Approximate values from a learned model (not simulated directly)

Calculations on Fm-3m ErAs(100) on Cmcm HfTe5(021) with ML-r²SCAN+rVV10 (remark: this method failed a lab check) yield a work of separation per unit area of 0.43 J/m².
Calculations on Immm Ti3B4 (001) covered by F-43m InP (110) with ML-r²SCAN+rVV10 (remark: this method failed a lab check) yield a work of separation per unit area of 2.42 J/m².
Calculations on Fd-3m PrPt2(110) on Fm-3m PbSe(100) with ML-r²SCAN+rVV10 (remark: this method failed a lab check) yield a work of separation per unit area of 1.59 J/m².
With ML-r²SCAN+rVV10, we obtain for Cmc2_1 HfGeTe4 (010) covered by Fm-3m ThO2 (110) (remark: this method failed a lab check) a work of separation per unit area of 0.38 J/m².
With ML-r²SCAN+rVV10, we obtain for P4_2/mnm MgF2 (100) covered by P4_2/mnm IrO2 (101) (remark: this method failed a lab check) a work of separation per unit area of 2.15 J/m².
With ML-r²SCAN+rVV10, we obtain for R-3m CdCN2 (01-12) covered by Pm-3m Ba3SnO (100) (remark: this method failed a lab check) a work of separation per unit area of 1.09 J/m².
Calculations on P63/mmc Er(10-10) on P63/m Sr3GaN3(0001) with ML-r²SCAN+rVV10 (remark: this method failed a lab check) yield a work of separation per unit area of 2.18 J/m².
With ML-r²SCAN+rVV10, we obtain for P-6m2 TaN (10-10) covered by Fm-3m NiSi2 (111) (remark: this method failed a lab check) a work of separation per unit area of 1.66 J/m².
Calculations on P-1 Ca2V2O7(100) on I-42d CuBS2(101), fit 2 with ML-r²SCAN+rVV10 (remark: this method failed a lab check) yield a work of separation per unit area of 0.73 J/m².
With ML-r²SCAN+rVV10, we obtain for Fm-3m Cs2TeCl6(111) on R-3m RbLaS2(10-14) (remark: this method failed a lab check) a work of separation per unit area of 0.28 J/m².
With ML-r²SCAN+rVV10, we obtain for I4/mmm ZrH2 (101) covered by R-3m Sb (0001) (remark: this method failed a lab check) a work of separation per unit area of 0.90 J/m².
With ML-r²SCAN+rVV10, we obtain for P3_121 AlAsO4 (0001) covered by P-31m CaSb2O6 (10-12) (remark: this method failed a lab check) a work of separation per unit area of 1.50 J/m².
Calculations on Pnma Sr2Sn (100) covered by Fm-3m MgS (100) with ML-r²SCAN+rVV10 (remark: this method failed a lab check) yield a work of separation per unit area of 0.50 J/m².
Calculations on I4/mcm Mo5Si3(101) on I-42d SiO2(100) with ML-r²SCAN+rVV10 (remark: this method failed a lab check) yield a work of separation per unit area of 2.46 J/m².
With ML-r²SCAN+rVV10, we obtain for Fm-3m LiI (111) covered by F-43m ZnSe (100) (remark: this method failed a lab check) a work of separation per unit area of 0.51 J/m².
Calculations on Pnma Ca2SiO4 (010) covered by P-3m1 ZrSe2 (0001) with ML-r²SCAN+rVV10 (remark: this method failed a lab check) yield a work of separation per unit area of 0.37 J/m².
Calculations on Pm-3m PaIr3(100) on P212121 BaGeO3(001) with ML-r²SCAN+rVV10 (remark: this method failed a lab check) yield a work of separation per unit area of 1.32 J/m².
Calculations on P-1 HfZrO4 (101) [baddeleyite (-101)] covered by Pm-3m ZrRh3 (111) with ML-r²SCAN+rVV10 (remark: this method failed a lab check) yield a work of separation per unit area of 2.08 J/m².
Calculations on Fm-3m RbCl (100) covered by R-3m RbErO2 (0001) with ML-r²SCAN+rVV10 (remark: this method failed a lab check) yield a work of separation per unit area of 0.14 J/m².
With ML-r²SCAN+rVV10, we obtain for Pm-3m Na3OCl (100) covered by Pm-3m NbIr3 (100) (remark: this method failed a lab check) a work of separation per unit area of 2.11 J/m².
Calculations on Fm-3m Cu (111) covered by Cmcm InPO4 (010), lattice match 3 with ML-r²SCAN+rVV10 (remark: this method failed a lab check) yield a work of separation per unit area of 1.38 J/m².
Calculations on Fm-3m CsH (110) covered by Pnma NdScO3 (001) with ML-r²SCAN+rVV10 (remark: this method failed a lab check) yield a work of separation per unit area of 0.94 J/m².
With ML-r²SCAN+rVV10, we obtain for Pmc2_1 AlGaN2 (100) [wurtzite (11-20)] covered by P-3m1 MgBr2 (0001), lattice match 2 (remark: this method failed a lab check) a work of separation per unit area of 0.28 J/m².
Calculations on Cmc21 ZrGeTe4(010) on P63/mmc MoTe2(0001) with ML-r²SCAN+rVV10 (remark: this method failed a lab check) yield a work of separation per unit area of 0.24 J/m².
With ML-r²SCAN+rVV10, we obtain for Pm-3m BaMoO3(110) on Pm-3m SrZrO3(110) (remark: this method failed a lab check) a work of separation per unit area of 2.95 J/m².
With ML-r²SCAN+rVV10, we obtain for I4/m Nb4N5 (001) covered by F-43m GaSb (110) (remark: this method failed a lab check) a work of separation per unit area of 0.83 J/m².
Calculations on P4_2/mnm NiF2 (110) covered by R-3m BaSiF6 (11-20) with ML-r²SCAN+rVV10 (remark: this method failed a lab check) yield a work of separation per unit area of 0.71 J/m².
With ML-r²SCAN+rVV10, we obtain for Pm-3m TmTl (111) covered by I4/mcm FeSn2 (110) (remark: this method failed a lab check) a work of separation per unit area of 2.35 J/m².
Calculations on I-43m Li3NbO4 (100) covered by R-3m Bi2GeTe4 (0001) with ML-r²SCAN+rVV10 (remark: this method failed a lab check) yield a work of separation per unit area of 0.31 J/m².
Calculations on Pnma SrCO3 (101) covered by Pm-3m TmTl (100) with ML-r²SCAN+rVV10 (remark: this method failed a lab check) yield a work of separation per unit area of 1.09 J/m².
Calculations on P-3m1 ThCu2P2 (0001) covered by I4/mcm Zr2Si (101) with ML-r²SCAN+rVV10 (remark: this method failed a lab check) yield a work of separation per unit area of 2.30 J/m².
Calculations on Fm-3m K2O (111) covered by F-43m TbNiSb (110) with ML-r²SCAN+rVV10 (remark: this method failed a lab check) yield a work of separation per unit area of 0.61 J/m².